Machine-learning estimates, not calculations

[ML-predicted r2SCAN+rVV10] Zr3GeO8(001) with a TlBr(100) overlayer: work of separation = 0.23 J/m²
[ML-predicted r2SCAN+rVV10] CaNb2O6(100) with a cubic ZnS(110) overlayer: work of separation = 0.46 J/m²